These calculated values have been blurred a little, so none is exact

4H-SiC (P6_3mc, no. 186), scandium at the silicon position adjacent to germanium at the silicon position (Sc_Si–Ge_Si)
functional: approximate HSE
complex binding energy (positive means attraction) for Ge_Si^{0} + Sc_Si^{0} -> (Ge_Si-Sc_Si)^{0}: -0.29 eV

CdTe, cadmium vacancy adjacent to chlorine at the tellurium position (V_Cd–Cl_Te)
functional: approximate HSE
complex binding energy (positive means attraction) for neutral pair from neutral constituents: 1.82 eV

HfZrO4 (Pc), N on O's site next to Ti on Hf's site, an ordered alloy
functional: approximate HSE
complex binding energy (positive means attraction) for neutral pair from neutral constituents: 0.53 eV

monoclinic ZrO2, hafnium at the zirconium position adjacent to carbon at the oxygen position (Hf_Zr–C_O)
functional: approximate HSE
remark: the host may rearrange around C_O(+4)
complex binding energy (positive means attraction) for C_O^{+4} + Hf_Zr^{0} -> (C_O-Hf_Zr)^{+4}: 0.32 eV

hexagonal GeO2, phosphorus at the germanium position adjacent to aluminum at the germanium position (P_Ge–Al_Ge)
functional: approximate HSE
complex binding energy (positive means attraction) for Al_Ge^{0} + P_Ge^{+1} -> (Al_Ge-P_Ge)^{+1}: 0.55 eV

β-Ga2O3 (C2/m, no. 12), nitrogen at the oxygen position adjacent to carbon at the oxygen position (N_O–C_O)
functional: approximate HSE
remark: C_O–N_O(+4) may not be converged; the host may rearrange around C_O–N_O(+4)
complex binding energy (positive means attraction) for C_O^{+4} + N_O^{0} -> (C_O-N_O)^{+4}: 0.54 eV

alpha-Al2O3 (R-3c), Cl on O's site next to F on O's site
functional: approximate HSE
remark: the host may rearrange around Cl_O(-1)
complex binding energy (positive means attraction) for Cl_O^{-1} + F_O^{-1} -> (Cl_O-F_O)^{-2}: 1.51 eV

rhombohedral AlLaO3, nitrogen at the oxygen position adjacent to fluorine at the oxygen position (N_O–F_O)
functional: approximate HSE
complex binding energy (positive means attraction) for F_O^{+1} + N_O^{+4} -> (F_O-N_O)^{+5}: -0.38 eV

low quartz (SiO2), fluorine at the oxygen position adjacent to carbon at the silicon position (F_O–C_Si)
functional: approximate HSE
remark: the host may rearrange around F_O(0)
complex binding energy (positive means attraction) for neutral pair from neutral constituents: 2.6 eV

hafnon (HfSiO4), oxygen vacancy adjacent to a silicon-on-hafnium antisite (V_O–Si_Hf)
functional: approximate HSE
complex binding energy (positive means attraction) for Si_Hf^{0} + V_O^{0} -> (Si_Hf-V_O)^{0}: 0.41 eV

GaAs, lithium interstitial adjacent to beryllium at the gallium position (Li_i–Be_Ga)
functional: approximate HSE
complex binding energy (positive means attraction) for Be_Ga^{-1} + Li_i^{+1} -> (Be_Ga-Li_i)^{0}: 0.63 eV

hexagonal La2O3, oxygen interstitial adjacent to an oxygen interstitial (O_i–O_i)
functional: approximate HSE
complex binding energy (positive means attraction) for O_i^{-2} + O_i^{0} -> (O_i-O_i)^{-2}: 0.29 eV

GaN, beryllium at the gallium position adjacent to boron at the gallium position (Be_Ga–B_Ga)
functional: approximate HSE
complex binding energy (positive means attraction) for neutral pair from neutral constituents: 0.56 eV

diamond (C), vacancy adjacent to a substitutional aluminum atom (V_C–Al_C)
functional: approximate HSE
complex binding energy (positive means attraction) for neutral pair from neutral constituents: 7.38 eV

BN (F-43m), C on N's site next to S on N's site
functional: approximate HSE
complex binding energy (positive means attraction) for C_N^{0} + S_N^{+1} -> (C_N-S_N)^{+1}: 0.29 eV

AlN, nitrogen vacancy adjacent to carbon at the nitrogen position (V_N–C_N)
functional: approximate HSE
complex binding energy (positive means attraction) for neutral pair from neutral constituents: 3.16 eV